A fitted model's guesses for materials that may not exist (not calculations)

Within ML-r2SCAN+U, MgAlCrO₄ [Imma, no. 74] is found to have an isochoric specific heat at 298 K of 0.71 J/(g K).
Within ML-r²SCAN, Sr2H3Br [P-3m1] is found to have an isochoric specific heat at 298 K of 0.39 J/(g K).
Pr₂GeO₅ [Pnma, no. 62] was studied in ML-r²SCAN, where its isochoric specific heat at 298 K equals 0.37 J/(g K).
CsBi₂Br₇ [P1̄, no. 2] was studied in ML-r2SCAN+rVV10, where its isochoric specific heat at 298 K equals 0.22 J/(g K).
Within ML-r²SCAN, Mn₁₄In₂Pb₃W₂O₃₆ [P2₁/m, no. 11] is found to have an isochoric specific heat at 298 K of 0.42 J/(g K).
Within ML-r²SCAN, Sr₂Ag₅ScS₆ [C2/m, no. 12] is found to have an isochoric specific heat at 298 K of 0.34 J/(g K).
Within ML-r2SCAN+rVV10, Ga₂GeS₄ [Cmmm, no. 65] is found to have an isochoric specific heat at 298 K of 0.47 J/(g K).
Within ML-r²SCAN, Sc₂As [Pnma, no. 62] is found to have an isochoric specific heat at 298 K of 0.43 J/(g K).
Within ML-r2SCAN+U, DyMnCr₃Ga₃O₁₆ [I4₁22, no. 98] is found to have an isochoric specific heat at 298 K of 0.51 J/(g K).
Within ML-r²SCAN, La24ScSi2Au6 [C2/m] is found to have an isochoric specific heat at 298 K of 0.17 J/(g K).
Within ML-r²SCAN, Mg8Ta14ZnO44 [I23] is found to have an isochoric specific heat at 298 K of 0.35 J/(g K).
Within ML-r²SCAN, Ta₁₄Zn₂Ni₁₁B₁₀ [Pnma, no. 62] is found to have an isochoric specific heat at 298 K of 0.22 J/(g K).
HgPtWO₆ [P3̄1c, no. 163] was studied in ML-r²SCAN, where its isochoric specific heat at 298 K equals 0.25 J/(g K).
Within ML-r²SCAN, AgGeSnP3 [Cm] is found to have an isochoric specific heat at 298 K of 0.34 J/(g K).
Within ML-r2SCAN+rVV10, Rb3Ac3NpS8 [R-3m] is found to have an isochoric specific heat at 298 K of 0.26 J/(g K).
YTe₂As₇O₂₁ [P2₁2₁2₁, no. 19] was studied in ML-r²SCAN, where its isochoric specific heat at 298 K equals 0.47 J/(g K).